Please note that all values here are machine-learned estimates of the indicated method's results, not actual calculations or measurements. Some random noise has been added.

Modelling zinc occupying one Si site where amorphous La0.6Sc0.4O1.5 meets SiGe(100) (remark: an idealized interface; a learned potential made the glass) with ML-predicted r2SCAN meta-GGA, one finds that the segregation energy (minimum dopant energy over interface sites minus its energy within the semiconductor) is -0.2 eV.
In the ML-predicted r2SCAN meta-GGA description of one fluorine atom in an interstitial position at the interface of Nb (bcc) on SiGe(100) (remark: an idealized interface), the dopant segregation energy (best interface site relative to the semiconductor interior, negative if the interface is preferred) is -1.2 eV.
In the case of boron occupying one Si site where Pt3Sn (relaxed from COD 1523555) meets Si(100) (remark: an idealized interface), the interface segregation energy (lowest-energy interface site minus semiconductor bulk site) from ML-predicted r2SCAN meta-GGA is -0.5 eV.
The predicted bulk-to-interface segregation energy for gallium at a site normally held by Si at the plane of contact between PdGe and Si(100) (remark: an idealized interface), using ML-predicted r2SCAN meta-GGA, is -0.59 eV.
